Values estimated by a neural network (not calculations).

Within ML-r²SCAN+rVV10, C4H5N2SCl (Cmcm, no. 63) (remark: without LO-TO splitting) is found to have a maximum zone-center phonon frequency (no LO-TO splitting) of 3333 1/cm.

Within ML-r²SCAN, Au4PtGe3 (Pmm2) is found to have a compression modulus of 114 GPa.